Neural-network predictions for known or invented materials (not simulated directly)

Crystal  Symmetry  Method  ε(0)
Na<sub>2</sub>PtO<sub>3</sub>  Pa-3  ML-r²SCAN  8.7
Mg2V7Pb2O21  I4/m  ML-r2SCAN+U  18.6
Al(OH)<sub>2</sub>Cl·2H<sub>2</sub>O  C2/c  ML-HSE06  5.04
Cd(BF<sub>4</sub>)<sub>2</sub>  C2/c  ML-r²SCAN  4.27
BaCuP<sub>2</sub>O<sub>7</sub>  P-1  ML-r2SCAN+U and HSE06  8.0
La<sub>2</sub>SiO<sub>4</sub>Se  Pbcm  ML-r²SCAN  21.5
Y<sub>2</sub>TaTi<sub>2</sub>CrO<sub>10</sub>  P-1  ML-r²SCAN  21.9
Cs<sub>2</sub>CoPt<sub>2</sub>Se<sub>4</sub>  Fmmm  ML-r2SCAN and r2SCAN+rVV10  9.5
Pd2CoTeO6  C2/c  ML-r2SCAN+U and PBEsol+U  16.8
Sr2BeO3  Cmc21  ML-r²SCAN  12.1
SrIrTeO<sub>6</sub>  P312  ML-r2SCAN and HSE06  9.4
TaNiGa  F-43m  ML-r²SCAN  31.1
RbLiBeF<sub>4</sub>  Pnma  ML-r²SCAN  5.80
Y<sub>3</sub>NbO<sub>7</sub>  P312  ML-r²SCAN  31.5
Ag<sub>2</sub>S  I4<sub>1</sub>32  ML-PBEsol+U  15.3
Ca<sub>2</sub>NiPaO<sub>6</sub>  C2/m  ML-r2SCAN+U and HSE06  19.6
rock-salt KF  -  ML-r2SCAN0  5.29
Ba<sub>2</sub>IrF<sub>8</sub>  C2/m  ML-r²SCAN  6.8
Y<sub>2</sub>Mg<sub>3</sub>W<sub>2</sub>O<sub>12</sub>  I4<sub>1</sub>/acd  ML-r2SCAN, with HSE06's ε∞  16.2
HoAlO3  R-3c  ML-r²SCAN  27.4
SrWN<sub>3</sub>  P1  ML-r²SCAN  17.8
CuMn2(AsO4)2  P-1  ML-r2SCAN+U and HSE06  7.9
Mg<sub>6</sub>In<sub>3</sub>AsP<sub>2</sub>N<sub>12</sub>  C2/c  ML-r²SCAN  13.8
Ca<sub>3</sub>Ga<sub>2</sub>O<sub>6</sub>  P2<sub>1</sub>  ML-HSE06  11.7
BaCaCrF<sub>7</sub>  P2/c  ML-r2SCAN+U and HSE06  8.4
Pb<sub>2</sub>MnSi<sub>2</sub>O<sub>7</sub>  P-42<sub>1</sub>m  ML-r2SCAN+U and HSE06  15.0
CuScW<sub>2</sub>O<sub>8</sub>  C2/c  ML-r2SCAN and r2SCAN+rVV10  19.3
SrCa<sub>2</sub>P<sub>2</sub>  P-3m1  ML-r2SCAN and r2SCAN+rVV10  12.9
SrBiO<sub>3</sub>  R3  ML-r²SCAN  19.3
YAlSe3  Pnma  ML-r2SCAN+rVV10  17.1
SrHo<sub>2</sub>NiO<sub>5</sub>  Immm  ML-r2SCAN+U, with HSE06's ε∞  26.9
Sr2MgSi2O7  P-421m  ML-PBEsol+U  8.2